ML-DD-RSH-CAM gives a Mg_In center in CuMgCdInTe4 (space group I-4) (remark: further charges may be stable) a transition level above valence band (+1/0) of 0.04 eV.
an ML model of a dielectric-dependent hybrid with spin–orbit coupling predicts that the Ba0.5Sr0.5Zr0.25Hf0.75O3/KTaO3 heterojunction, pseudomorphic on BaSnO3(001) (remark: this method failed a lab check) has an electron barrier from the first layer into the second of -1.92 eV.
ML-HSE06+D3 gives Sm2Mg2CaCuBi4 (space group R3m) (remark: 4f levels left out) a predicted band gap of 0.00 eV.
ML-r2SCAN with HSE06 band edges gives a PtAl2/Ga2AsP(001) Schottky contact (remark: this method failed a lab check) an electron barrier of 1.16 eV.
ML-r²SCAN predicts that the (001) face of Na4PtTl (space group Fmmm) has a surface energy of 0.32 J/m².
ML-HSE06 predicts that Be3AlAsTe3 (space group P3m1) has a predicted band gap of 2.31 eV.
ML-r2SCAN with HSE06 band edges predicts that a Pd5B2/GaN(0001) Schottky contact (remark: this method failed a lab check) has an electron barrier of 1.25 eV.
ML-r2SCAN+rVV10, quasi-harmonic to first order predicts that Be4SiN4 (space group Pmma) has a mean linear thermal expansion at 300 K by r2SCAN of 5.5 10⁻⁶/K.
ML-r2SCAN+rVV10 predicts that a film of Nb(100) on InBi(102) (remark: this method failed a lab check) has a work of separation of 2.56 J/m².
ML-r2SCAN+rVV10 gives TlGeSe3 (space group Cc) a hole mass of 1.27 m_e.
ML-r²SCAN predicts that Ca23HfW7PoO48 (space group P-1) has an energy of formation of -3.01 eV per atom.
ML-r2SCAN+rVV10 gives P42/mnm TiO2(110) on R-3m GeSb2Te4(0001) (remark: this method failed a lab check) a work of separation of 0.26 J/m².
ML-r²SCAN predicts that a-SiO2/a-HfO2 (oxide layer: 50% Sn + 50% Nb, 10.9×10¹⁴ cations/cm²) (remark: a learned potential made the glass; this method failed a lab check; the HfO2 is largely crystalline) has a threshold shift of -0.166 V.
ML-HSE06 predicts that Cr on Mg's site in MgCd3O4 (space group P-43m) (remark: further charges may be stable) has a transition level above valence band (+1/0) of 2.00 eV.
ML-r2SCAN with HSE06 band edges gives a Ni2Si/AlGaN2(0001) Schottky contact (remark: this method failed a lab check) an electron barrier of 1.95 eV.
ML-r²SCAN predicts that Mg3Pd2AuIn3 (space group P-62m) has an energy of formation of -0.48 eV per atom.
ML-r²SCAN predicts that Ti3Zn2SnAu3 (space group P6_3mc) has a resistivity at 300 K of 136 μΩ cm.
ML-r²SCAN predicts that Mg7Nb2GeB (space group Amm2) has a predicted band gap of 0.00 eV.
ML-r²SCAN predicts that Be8Hg3RhS12 (space group P1) has a bulk modulus of 83 GPa.
ML-r²SCAN predicts that BaRuF6 (space group P-62m) has a static permittivity of 8.2.
ML-r²SCAN predicts that Hf3Ru2Au (space group P4/mmm) has a plasma frequency of 4.27 eV.
ML-r2SCAN+rVV10 predicts that CaPd4P3 (space group P4/mmm) has a bulk modulus of 142 GPa.
ML-r2SCAN+rVV10 predicts that a-Al0.49Ba0.28Hf0.23O1.48 (remark: a learned potential made the glass) has a density of 5.26 g/cm³.
an ML model of the study of adsorption in HSE06 (starting from r2SCAN's structures) gives the (100) surface of Y2Ni2Sc (space group P4/mbm) an adsorption energy of S by HSE06 of -3.61 eV.